Estimated by a model fitted to DFT

Pm-3m NbO(110) on Fm-3m ThGe(100)
functional: estimated r2SCAN+rVV10
work of separation: 1.84 J/m²

NiSi (011) deposited on CdP$_2$ (010)
functional: estimated r2SCAN+rVV10
remark: this method failed a lab check: work of separation
work of separation: 1.11 J/m²

P21/c PrCuS2(001) on P42/nmc ZrO2(101)
functional: estimated r2SCAN+rVV10
work of separation: 0.92 J/m²

cubic GeTe (110) deposited on CsH (100)
functional: estimated r2SCAN+rVV10
work of separation: 0.3 J/m²

Cu (100) deposited on LaNbO$_4$ (110)
functional: estimated r2SCAN+rVV10
remark: this method failed a lab check: work of separation
work of separation: 0.88 J/m²

ZrSiSe (001) deposited on Fe$_2$B (211)
functional: estimated r2SCAN+rVV10
work of separation: 1.22 J/m²

PdGa (110) deposited on Ta$_5$Si$_3$ (110)
functional: estimated r2SCAN+rVV10
work of separation: 3.82 J/m²

GaAs (110) deposited on ThNiSn (110)
functional: estimated r2SCAN+rVV10
work of separation: 1.58 J/m²

Zr$_3$AlN (021) deposited on CoF$_2$ (100)
functional: estimated r2SCAN+rVV10
remark: this method failed a lab check: work of separation
work of separation: 2.67 J/m²

Ti$_9$Se$_2$ (010) deposited on OsP$_2$ (010)
functional: estimated r2SCAN+rVV10
remark: this method failed a lab check: work of separation
work of separation: 2.5 J/m²

monoclinic MoO$_2$ (10-1) deposited on LaGaO$_3$ (110)
functional: estimated r2SCAN+rVV10
remark: this method failed a lab check: work of separation
work of separation: 1.18 J/m²

V$_2$GaC (0001) deposited on YNbO$_4$ (010)
functional: estimated r2SCAN+rVV10
remark: this method failed a lab check: work of separation
work of separation: 2.02 J/m²

Fm-3m Cu(111) on I41md TaP(001)
functional: estimated r2SCAN+rVV10
work of separation: 4.22 J/m²

hexagonal La (0001) deposited on Cu$_2$HgGeS$_4$ (110)
functional: estimated r2SCAN+rVV10
remark: this method failed a lab check: work of separation
work of separation: 2.56 J/m²

AlTi$_4$N$_3$ (0001) deposited on Bi$_2$O$_2$Te (101)
functional: estimated r2SCAN+rVV10
remark: this method failed a lab check: work of separation
work of separation: 3.99 J/m²

NbSe$_2$ (0001) deposited on Pd (111)
functional: estimated r2SCAN+rVV10
work of separation: 1.76 J/m²

Ru$_2$Si (010) deposited on Ca$_3$SiO (001)
functional: estimated r2SCAN+rVV10
remark: this method failed a lab check: work of separation
work of separation: 1.77 J/m²

F-43m CdTe(100) on Pn-3m SiC2N4(110)
functional: estimated r2SCAN+rVV10
work of separation: 0.27 J/m²

Ni$_3$Sn$_4$ (001) deposited on RuTe$_2$ (100)
functional: estimated r2SCAN+rVV10
remark: this method failed a lab check: work of separation
work of separation: 1.2 J/m²

fcc Co (111) deposited on Pt (110)
functional: estimated r2SCAN+rVV10
work of separation: 4.19 J/m²

B$_{13}$C$_2$ (0001) deposited on SiTe$_2$ (0001)
functional: estimated r2SCAN+rVV10
work of separation: 1.67 J/m²

Sr (001)–wurtzite-type BeO (10−10) interface
functional: estimated r2SCAN+rVV10
remark: this method failed a lab check: a work of adhesion's change between two substrates
work of separation: 0.61 J/m²

Mo$_2$GaC (0001) deposited on Na (110)
functional: estimated r2SCAN+rVV10
work of separation: 1.53 J/m²

NbAs (001) deposited on BaNiF$_6$ (10-10)
functional: estimated r2SCAN+rVV10
remark: this method failed a lab check: work of separation
work of separation: 3.22 J/m²

P4/mmm NbIr(101) on P21212 As2SO6(001)
functional: estimated r2SCAN+rVV10
remark: this method failed a lab check: work of separation
work of separation: 1.66 J/m²

TiSb$_2$ (110) deposited on SrTl (111)
functional: estimated r2SCAN+rVV10
work of separation: 1.65 J/m²

Imm2 Cu2SnTe3(010) on I4/m Ti5Te4(110)
functional: estimated r2SCAN+rVV10
work of separation: 0.48 J/m²

MoGe$_2$ (001) deposited on TaAs (101)
functional: estimated r2SCAN+rVV10
work of separation: 3.65 J/m²

Ti$_5$Al$_2$C$_3$ (0001) deposited on Ta (111)
functional: estimated r2SCAN+rVV10
work of separation: 3.92 J/m²

WTe$_2$ (001) deposited on Mo$_2$N (001)
functional: estimated r2SCAN+rVV10
work of separation: 1.3 J/m²

SrRuO$_3$ (010) deposited on SrSnO$_3$ (010)
functional: estimated r2SCAN+rVV10
remark: this method failed a lab check: work of separation
work of separation: 3.09 J/m²

P42/mnm TaO2(101) on P-3m1 MgAl2C2(0001)
functional: estimated r2SCAN+rVV10
remark: this method failed a lab check: work of separation
work of separation: 1.8 J/m²